Surrogate-model predictions

[surrogate HSE06] zincblende SiGe (space group F-43m), Ag dopant on a Ge site neighboring a P dopant on a Ge site, modeled as an ordered alloy (remark: shallow levels aren't counted): transition level above valence band (0/-1) = 0.65 eV
[surrogate HSE06] alpha-quartz silica, Al dopant on a Si site neighboring a Sc dopant on a Si site (remark: shallow levels aren't counted): transition level above valence band (-1/-2) = 3.29 eV
[estimated HSE06] alpha-tin monoxide, Al dopant on a Sn site neighboring a Te dopant on an O site (remark: shallow levels aren't counted): transition level above valence band (+1/0) = 0.31 eV
[estimated HSE06] theta-alumina (space group C2/m), Be dopant on an Al site neighboring a Ni dopant on an Al site (remark: shallow levels aren't counted): transition level above valence band (0/-1) = 1.39 eV
[ML-predicted HSE06] zincblende silicon carbide, In dopant on a C site neighboring an O dopant on a C site (remark: shallow levels aren't counted): transition level above valence band (+3/+2) = 0.11 eV
[ML-HSE06] hafnium silicate (HfSiO4) (space group I4_1/amd), Ti dopant on a Hf site neighboring the Fe interstitial (remark: shallow levels aren't counted): transition level above valence band (+3/+2) = 1.4 eV
[estimated HSE06] monoclinic HfO2 (space group P21/c), vacancy of Hf next to interstitial vanadium (V, which isn't a vacancy) (remark: shallow levels aren't counted): transition level above valence band (+2/+1) = 0.92 eV
[ML-HSE06] hexagonal lanthanum oxide (space group P-3m1), Be dopant on a La site neighboring a Ga dopant on a La site (remark: shallow levels aren't counted): transition level above valence band (+2/+1) = 0.55 eV
[estimated HSE06] hexagonal boron nitride, K dopant on a B site neighboring an Y dopant on a B site (remark: shallow levels aren't counted): transition level above valence band (+1/0) = 1.17 eV
[ML-estimated HSE06] HfZrO4 (space group Pc), Mg on Zr's site next to interstitial Hf, an ordered alloy (remark: shallow levels aren't counted): transition level above valence band (-1/-2) = 4.95 eV
[surrogate HSE06] monoclinic zirconia, Re dopant on a Zr site neighboring an Y dopant on a Zr site (remark: shallow levels aren't counted): transition level above valence band (0/-1) = 3.9 eV
[surrogate HSE06] diamond-cubic Ge (space group Fd-3m), P on Ge's site next to S on Ge's site (remark: shallow levels aren't counted): transition level above valence band (+1/-1) = 0.74 eV
[surrogate HSE06] diamond (carbon), Cu interstitial neighboring the H interstitial (remark: shallow levels aren't counted): transition level above valence band (+2/+1) = 0.15 eV
[surrogate HSE06] wurtzite GaN (space group P63mc), Ca on Ga's site next to N on Ga's site (remark: shallow levels aren't counted): transition level above valence band (0/-1) = 2.25 eV
[surrogate HSE06] rhombohedral lanthanum aluminate (space group R-3c), Ca dopant on a La site neighboring a W dopant on an Al site (remark: shallow levels aren't counted): transition level above valence band (+1/0) = 3.62 eV
[ML-estimated HSE06] bixbyite In2O3 (space group Ia-3), Li on In's site next to a vacancy of O (remark: shallow levels aren't counted): transition level above valence band (+1/0) = 0.68 eV
[ML-predicted HSE06] zinc oxide (ZnO), Cl dopant on an O site neighboring a P dopant on a Zn site (remark: shallow levels aren't counted): transition level above valence band (+4/+2) = 1.16 eV
[ML-estimated HSE06] gallium arsenide (GaAs), Fe dopant on a Ga site neighboring the F interstitial (remark: shallow levels aren't counted): transition level above valence band (+1/0) = 0.02 eV
[ML-predicted HSE06] beta-silicon nitride (space group P6_3/m), Na dopant on a Si site neighboring the O interstitial (remark: shallow levels aren't counted): transition level above valence band (0/-1) = 1.19 eV
[ML-HSE06] silicon (Si), Si vacancy neighboring the C interstitial (remark: shallow levels aren't counted): transition level above valence band (0/-1) = 0.93 eV
[surrogate HSE06] gallium antimonide (GaSb), Br dopant on a Sb site neighboring the Cr interstitial (remark: shallow levels aren't counted): transition level above valence band (+2/+1) = 0.33 eV
[ML-predicted HSE06] α-quartz germanium dioxide (space group P3_121), antisite Ge on the O sublattice neighboring a La dopant on a Ge site (remark: shallow levels aren't counted): transition level above valence band (-1/-3) = 5.17 eV
[surrogate HSE06] beta-gallium oxide, C dopant on an O site neighboring an Y dopant on a Ga site (remark: shallow levels aren't counted): transition level above valence band (0/-1) = 3.68 eV
[ML-predicted HSE06] fluorite calcium fluoride, Se dopant on a F site neighboring a Se dopant on a F site (remark: shallow levels aren't counted): transition level above valence band (-1/-2) = 5.4 eV